Surrogate-model predictions

{"formula": "PrPt₂(110) deposited on Ti₂O₃(011̄2)", "xc": "estimated r2SCAN+rVV10", "work of separation [J/m²]": 2.2}
{"formula": "YbHg(100) deposited on Ta(100)", "xc": "estimated r2SCAN+rVV10", "work of separation [J/m²]": 2.7}
{"formula": "Ta₂Ni(211) deposited on cubic TaN(100)", "xc": "estimated r2SCAN+rVV10", "work of separation [J/m²]": 3.6}
{"formula": "Pbcn FeAl3Si2(001) on P-3m1 Ag2F(10-10)", "xc": "estimated r2SCAN+rVV10", "work of separation [J/m²]": 3}
{"formula": "P3m1 CuScS2(11-20) on P4/nmm LaCuOS(001)", "xc": "estimated r2SCAN+rVV10", "work of separation [J/m²]": 1.2}
{"formula": "Pm-3m MgAu(111) on P-4m2 Si3Ge(110) [diamond structure (100)]", "xc": "estimated r2SCAN+rVV10", "remark": "this method failed a lab check: work of separation", "work of separation [J/m²]": 2.1}
{"formula": "Ti₃InN(110) deposited on ZnF₂(110)", "xc": "estimated r2SCAN+rVV10", "remark": "this method failed a lab check: work of separation", "work of separation [J/m²]": 2.2}
{"formula": "YNiSb(110) deposited on VFeSb(110)", "xc": "estimated r2SCAN+rVV10", "work of separation [J/m²]": 2.3}
{"formula": "Fm-3m NaCl(100) on P-4m2 AlInAs2(001) [zincblende (100)]", "xc": "estimated r2SCAN+rVV10", "work of separation [J/m²]": 0.3}
{"formula": "Fm-3m LiBr(100) on R-3m CdCl2(0001)", "xc": "estimated r2SCAN+rVV10", "work of separation [J/m²]": 0.2}
{"formula": "HoMg(110) deposited on ferroelectric orthorhombic ZrO₂(100)", "xc": "estimated r2SCAN+rVV10", "remark": "this method failed a lab check: work of separation", "work of separation [J/m²]": 2}
{"formula": "TiS₂(0001) deposited on K₂SO₄(100)", "xc": "estimated r2SCAN+rVV10", "work of separation [J/m²]": 0.2}
{"formula": "Pm-3n Nb3Au(111) on C2221 Y3TaO7(110)", "xc": "estimated r2SCAN+rVV10", "remark": "this method failed a lab check: work of separation", "work of separation [J/m²]": 2.3}
{"formula": "V(110) deposited on rhombohedral LaAlO₃(011̄2)", "xc": "estimated r2SCAN+rVV10", "remark": "this method failed a lab check: work of separation", "work of separation [J/m²]": 2}
{"formula": "Mo₅Ge₃(110) deposited on Ca(111)", "xc": "estimated r2SCAN+rVV10", "work of separation [J/m²]": 2.3}
{"formula": "P6/mmm TiB2(10-11) on Ia-3 In2O3(110)", "xc": "estimated r2SCAN+rVV10", "remark": "this method failed a lab check: work of separation", "work of separation [J/m²]": 2.8}
{"formula": "PdCoO₂(0001) deposited on ferroelectric orthorhombic HfO₂(210)", "xc": "estimated r2SCAN+rVV10", "remark": "this method failed a lab check: work of separation", "work of separation [J/m²]": 2.2}
{"formula": "P-6m2 LiPd(10-10) on Pm-3m BaMoO3(110)", "xc": "estimated r2SCAN+rVV10", "work of separation [J/m²]": 1.5}
{"formula": "P6322 Ni3N(11-21) on I4/mmm Y2BiO2(101)", "xc": "estimated r2SCAN+rVV10", "work of separation [J/m²]": 1.6}
{"formula": "Cmcm SrSn(010) on Pnma BaSi2O5(100)", "xc": "estimated r2SCAN+rVV10", "remark": "this method failed a lab check: work of separation", "work of separation [J/m²]": 0.8}
{"formula": "CaAg(111) deposited on VN(100)", "xc": "estimated r2SCAN+rVV10", "work of separation [J/m²]": 1.4}
{"formula": "Pm-3m YMg(100) on Fd-3m TiW(110) [bcc (110)]", "xc": "estimated r2SCAN+rVV10", "work of separation [J/m²]": 2.7}
{"formula": "Fm-3m Cu(111) on P42/mnm TiO2(100)", "xc": "estimated r2SCAN+rVV10", "remark": "this method failed a lab check: work of separation", "work of separation [J/m²]": 0.8}
{"formula": "V₂B₃(010) deposited on PtAs₂(110)", "xc": "estimated r2SCAN+rVV10", "remark": "this method failed a lab check: work of separation", "work of separation [J/m²]": 3.5}